ML-r²SCAN+rVV10 with HSE06 band edges gives a Br dopant on a Se site (Br$_{\mathrm{Se}}$) in Mg$_{3}$Zn$_{12}$SnSe$_{16}$ [I$\bar{4}$m2] (remark: further charges may be stable) a (0/+) charge transition level above the VBM of 1.33 eV. ML-r²SCAN predicts that Ca3MgAu6Ge4 [P3] has a formation enthalpy of -0.59 eV per atom. ML-r²SCAN with HSE06 band edges predicts that a Si dopant on a N site (Si$_{\mathrm{N}}$) in CdZrN$_{2}$ [P3m1] (remark: further charges may be stable) has a (-/0) charge transition level above the VBM of 1.31 eV. an ML model of a dielectric-dependent hybrid+SOC gives the junction between β-Al$_{0.75}$Ga$_{1.25}$O$_{3}$ and β-Al$_{0.75}$In$_{0.5}$Ga$_{0.75}$O$_{3}$, coherently strained to ($\bar{2}$01)-oriented β-AlIn$_{0.25}$Ga$_{0.75}$O$_{3}$ (remark: this method failed a lab check) a conduction-band offset (β-Al$_{0.75}$In$_{0.5}$Ga$_{0.75}$O$_{3}$ minus β-Al$_{0.75}$Ga$_{1.25}$O$_{3}$) of -0.39 eV. ML-HSE06 predicts that CsLiMnZn2F8 [P1] has a predicted bandgap energy of 4.56 eV. ML-HSE06 predicts that ZnAl$_{2}$SnP$_{4}$ [P$\bar{4}$2$_{1}$c] has a predicted bandgap energy of 1.92 eV. ML-r²SCAN+rVV10 gives the interchange of one Ga atom and one Be atom in BeGa$_{4}$As$_{4}$Se [R3m] (charge: 0) a site-exchange energy for two neighboring atoms of 0.14 eV. ML-r²SCAN predicts that the Rh(Te) alloy at 450 K has a grain boundary segregation free energy of -0.95 eV. ML-r²SCAN+rVV10 with HSE06 band edges gives monolayer MoS2 on Cu(110) (remark: this method failed a lab check) a Schottky barrier height for electrons of 0.49 eV. ML-r²SCAN predicts that Gd$_{2}$AgTl [Fm$\bar{3}$m] has a compression modulus of 64 GPa. ML-RPBE gives the (10$\bar{1}$1) surface plane of NiZr$_{3}$Se$_{6}$ [P$\bar{3}$1m] a *CO adsorption energy ΔE from RPBE of -0.91 eV. ML-r²SCAN+D4 gives the (110) surface plane of YHgInS$_{4}$ [Imma] an ionization energy of 6.00 eV. ML-r²SCAN+rVV10 predicts that the Pt(111)/1L WSe$_{2}$ junction has an unrelaxed work of separation W$_{sep}$ of 0.94 J/m². ML-r²SCAN+rVV10 predicts that a-Hf$_{0.56}$Si$_{0.39}$Te$_{0.05}$O$_{x}$N$_{y}$ (N/(N+O) = 0.2) (remark: a learned potential made the glass) has a mass density of 6.72 g/cm3. ML-HSE06+SOC predicts that the junction between Si$_{0.5625}$Ge$_{0.40625}$Sn$_{0.03125}$ and ZnSe$_{0.75}$Te$_{0.25}$, coherently strained to (001)-oriented Si$_{0.40625}$Ge$_{0.59375}$ (remark: this method failed a lab check) has a conduction-band offset (ZnSe$_{0.75}$Te$_{0.25}$ minus Si$_{0.5625}$Ge$_{0.40625}$Sn$_{0.03125}$) of 0.24 eV. ML-r²SCAN with HSE06 band edges gives a native O interstitial (O$_{\mathrm{i}}$) in Li$_{4}$MoO$_{5}$ [P$\bar{1}$] (in the growth that favours it most) (remark: further charges may be stable) a defect formation energy at mid-gap of 2.97 eV. ML-r²SCAN predicts that the (113) surface plane of CuMg$_{4}$AlO$_{8}$ [P$\bar{4}$] has a surface energy of 1.40 J/m². ML-r²SCAN with hybrid band edges gives a 4H-SiC channel with an amorphous Be$_{0.8}$Si$_{0.2}$O$_{1.2}$ dielectric (remark: a learned potential made the glass; this method failed a lab check) a conduction-edge offset (Be$_{0.8}$Si$_{0.2}$O$_{1.2}$ relative to 4H-SiC) of 2.21 eV. ML-r²SCAN predicts that a-Al$_{0.42}$Hf$_{0.38}$B$_{0.2}$O$_{1.69}$ (remark: a learned potential made the glass) has a static relative permittivity of 11.5. ML-r²SCAN+rVV10 with HSE06 band edges predicts that P63/m PrBr3(10-10) on C2/m Al2O3(100) (remark: 4f levels left out) has a valence-band offset (PrBr$_{3}$ minus Al$_{2}$O$_{3}$) of 0.00 eV. ML-HSE06, on the structure from r²SCAN+rVV10 predicts that FrCsKLuI$_{6}$ [R3] has an ε$_{∞}$ (HSE06) of 3.09. ML-r²SCAN gives KReW$_{2}$Si$_{6}$N$_{12}$ [P$\bar{6}$2m] a formation enthalpy of -1.03 eV per atom. ML-r²SCAN gives Mg$_{4}$La$_{4}$ZnPd$_{31}$Ga$_{8}$ [Pmmm] a compression modulus of 135 GPa. ML-r²SCAN+rVV10 with HSE06 band edges gives CoAl(110) on a LiGaO$_{2}$(010) substrate a Schottky barrier height for electrons of 1.30 eV.